# Surrogate-model predictions for known or invented materials

Cm InGa3N4(010) [wurtzite (11-20)]/P212121 As2O5(100) heterojunction by ML-r²SCAN+rVV10 with HSE06 band edges → valence offset (film less substrate) 2.3 eV
Cu3Zn2Mn [Fmm2] by ML-r²SCAN → shear modulus 46 GPa
Ca3MgNi8O16 [Pm] by ML-r²SCAN → bulk modulus 162 GPa
amorphous C68Si25N7 at 2.592 g/cm³ by ML-r²SCAN+rVV10 (remark: a learned potential made the glass) → Young's modulus 244 GPa
ZrW2 on β-Ga2O3(-201) by ML-r²SCAN → interface energy -2.8 J/m²
Tl2HfSe3 [P21/m], Fe-on-Se substitution, defect formation energy minimized over growth conditions by ML-r²SCAN+rVV10 with HSE06 band edges (remark: further charges may be stable) → formation energy with Fermi level in mid gap 2.0 eV
Fd-3m Lu2Ti2O7(110) on Pnma GeS(100) by ML-r²SCAN+rVV10 (remark: this method failed a lab check) → work of separation 0.5 J/m²
bilayer of SrI2 by ML-r²SCAN+rVV10 (remark: this method failed a lab check) → work of separation 0.18 J/m²
Ia-3 Pr2O3(110)/P42/mnm MgH2(110) heterojunction by ML-r²SCAN+rVV10 with HSE06 band edges (remark: 4f levels left out) → valence offset (film less substrate) -0.1 eV
InAs/In0.1875Al0.75Ga0.0625As0.6875Sb0.3125 interface grown on In0.625Al0.375As(001) by ML-HSE06 + spin-orbit coupling (remark: this method failed a lab check) → electron barrier from the first layer into the second 1.1 eV
amorphous Sb56S27Te17 by ML-r²SCAN+rVV10 (remark: a learned potential made the glass) → formation energy 0.0 eV/atom
(110) LiAgO surface [I4/mmm] by an ML model of the study of adsorption in HSE06 (starting from r²SCAN's structures) → adsorption energy of O by HSE06 3.3 eV